ML-DFT-r2SCAN gives hexagonal Pd6Cu2S (space group P-62m) a CIE L* of 79.5. ML-DFT-r2SCAN predicts that rhombohedral Ti4MnAlPN3 (space group R-3m) has a CIE L* of 78.8. ML-DFT-r2SCAN gives orthorhombic BaSrIn4Sn4Au2 (space group Cmcm) a CIE L* of 85.1. ML-DFT-r2SCAN predicts that Cr2Pt9In (space group P4/mmm) has a CIE L* of 83.0. ML-DFT-r2SCAN predicts that BaY2Ni3Ge3 (space group Amm2) has a CIE L* of 73.5. ML-DFT-r2SCAN predicts that tetragonal LaTi2NC (space group P4/mmm) has a CIE L* of 72.6. ML-DFT-r2SCAN gives rhombohedral Ca2Ni5La12 (space group R-3m) a CIE L* of 80.2. ML-DFT-r2SCAN predicts that Y6Sc5Ni4Sb8 (space group P4/mbm) has a CIE L* of 71.5. ML-DFT-r2SCAN gives rhombohedral Sc3ZrIr4 (space group R-3m) a CIE L* of 73.1. ML-DFT-r2SCAN predicts that PdTa5 (space group C2/m) has a CIE L* of 82.4. ML-DFT-r2SCAN gives rhombohedral Mn2AlN (space group R3m) a CIE L* of 75.6. ML-DFT-r2SCAN predicts that orthorhombic Pt5AuP2 (space group Immm) has a CIE L* of 77.9. ML-DFT-r2SCAN predicts that orthorhombic Zr2BiP2O8 (space group Cmcm) has a CIE L* of 40.7. ML-DFT-r2SCAN gives Y2NbRu3 (space group Cmmm) a CIE L* of 77.2. ML-DFT-r2SCAN gives trigonal ScRh3P2 (space group P-3m1) a CIE L* of 74.8. ML-DFT-r2SCAN predicts that HoCu2As (space group P63cm) has a CIE L* of 77.1. ML-DFT-r2SCAN predicts that cubic BaCa3Pt (space group Pm-3m) has a CIE L* of 76.6. ML-DFT-r2SCAN predicts that Sr3V4Au4 (space group Immm) has a CIE L* of 76.1. ML-DFT-r2SCAN gives tetragonal La2Ni3As4 (space group P-4m2) a CIE L* of 72.7. ML-r2SCAN+rVV10 predicts that monoclinic La4SiPS2 (space group P2/m) has a CIE L* of 58.3. ML-DFT-r2SCAN gives tetragonal GeZn2Ag2 (space group I4/mmm) a CIE L* of 86.0. ML-DFT-r2SCAN gives monoclinic SrLa9In3 (space group C2/m) a CIE L* of 84.5. ML-DFT-r2SCAN gives monoclinic Sc3AsTe2 (space group C2/c) a CIE L* of 58.9. ML-DFT-r2SCAN gives tetragonal Os4AuZn (space group P4/mmm) a CIE L* of 83.2.